Machine-learning estimates, not calculations

Co(0001)–C-terminated WC(0001) (tungsten carbide structure) interface by ML-r²SCAN+rVV10 (remark: this method has passed no lab check, and failed one on pairs that react) -> work of separation 6.3 J/m²
P63/mmc BaAgP(0001) on C2/c BiO2(111) by ML-r²SCAN+rVV10 -> work of separation 1.7 J/m²
Si(100) [Fd-3m]/La2TiO5(001) [Pnma] interface by ML-r²SCAN+rVV10 -> work of separation 2 J/m²
Li2Te(111) [Fm-3m]/SrTiO3(110) [Pm-3m] interface by ML-r²SCAN+rVV10 -> work of separation 0.7 J/m²
VB(010) [Cmcm]/FeGa3(101) [P42/mnm] interface by ML-r²SCAN+rVV10 (remark: this method failed a lab check: work of separation) -> work of separation 4.1 J/m²
Pm-3m AuZn(111) on P63/mmc Ti3Al(10-10) by ML-r²SCAN+rVV10 -> work of separation 3.4 J/m²
Th(111) [Fm-3m]/AuSn(10-10) [P63/mmc] interface by ML-r²SCAN+rVV10 -> work of separation 2.4 J/m²
Pm-3m YMg(100) on Pm-3m Ni3Si(110) by ML-r²SCAN+rVV10 -> work of separation 4 J/m²